We used a machine-learned model to estimate what the named method would give for every value below; these are not calculations or measurements. Some random noise has been added.

For the work of separation (relaxed, with the impurity staying on whichever surface gives the lower energy) of Cu(111) deposited over 7.0e14 S atoms per square centimetre on TiN(001) (rock salt structure) (remark: not checked against measurements), surrogate r2SCAN yields 1.1 J/m2.
[surrogate r2SCAN+rVV10] The work of separation (relaxed, with the impurity staying on whichever surface gives the lower energy) for the CuZn(110)/La2O3(0001) (A-type sesquioxide structure) interface after the addition of a sheet density of 5.3e14 Cl atoms per cm² (remark: this method failed a lab check: a work of adhesion's change between two substrates) is about 0.8 J/m2.
For reference, the surrogate r2SCAN+rVV10 relaxed work of separation (cost per unit area of detaching the film, with the impurity on the more favourable face) for the Sn(100)/B-ended aluminium diboride-type ScB2(0001) interface after the addition of an amount of Zr equivalent to 1/4 ML (remark: this method has passed no lab check, and failed one on pairs that react) is 2.3 J/m².
For the relaxed work of separation (cost per unit area of detaching the film, with the impurity on the more favourable face) of an interface holding Cl at 1 monolayer coverage between Ba(110) and Ni2Si(210) (Co2Si structure) (remark: this method has passed no lab check, and failed one on pairs that react), surrogate r2SCAN+rVV10 yields about 2.1 J/m².
Question: For the Pd(111)/α-MoB-type MoB(112) interface with C impurities at 7.8e14 cm⁻² (remark: not checked against measurements), what is the interfacial work of separation in surrogate r2SCAN? Answer: 2.5 J/m².
The relaxed film-substrate work of separation obtained with surrogate r2SCAN+rVV10 for an interface holding an amount of S equivalent to 1 ML between Ag(111) and MnP-type NiGe(111) (remark: this method has passed no lab check, and failed one on pairs that react) is 0.94 J/m².
If surrogate r2SCAN is used for Ag(111) in contact with Pd2Si(10-11) (Fe2P structure) across an interface containing 2.3 Cr atoms per square nanometre (remark: not checked against measurements), the resulting relaxed separation energy per unit area is 1.85 J/m2.
Estimated relaxed separation work (lower of the values for leaving the impurity on the film or on the substrate) for rhombohedral MoB2-type MoB2(01-12) coated with CuZn(110), with 11.1 atoms of S per square nanometre at the boundary (remark: not checked against measurements) (surrogate r2SCAN): about 1.00 J/m².
In the surrogate r2SCAN description of Ru(0001) on B-ended ZrB2(0001) (aluminium diboride structure) with Mn at 0.69 monolayer coverage where the two meet (remark: not checked against measurements), the work of separation (relaxed, with the impurity staying on whichever surface gives the lower energy) is about 4.0 J/m2.
